# Approximate values from a learned model for known or invented materials (not calculations)

At the ML-DFT (r2SCAN) level, ScPdAu2 [P1, triclinic] shows an interband ε2 (0.75 eV) of 26.
At the ML-r2SCAN with HSE06 band edges level, vanadium substituting for lithium in Li8N2Se [I41md, tetragonal] (at the defect's most favorable μ limit) (remark: further charges may be stable) shows a formation energy with Fermi level at valence band top (charge +1) of 2.8 eV.
At the ML-DFT (r2SCAN) level, Ca4Al3Fe6Pd2Au [R3m, rhombohedral] shows a transverse sound speed of 2.5 km/s.
According to ML-DFT (r2SCAN), La3P [Pnma, orthorhombic] has a widest phonon gap of 41 cm-1.